Surrogate-model predictions

estimated r2SCAN+rVV10 predicts that C11b TaNi2(001) deposited on tetragonal BAsO4(100) (remark: this method failed a lab check: work of separation) has a work of separation of 0.87 J/m².

estimated r2SCAN+rVV10 gives hexagonal Sr(0001) deposited on rhombohedral YOF(0001) (remark: this method failed a lab check: work of separation) a work of separation of 0.46 J/m².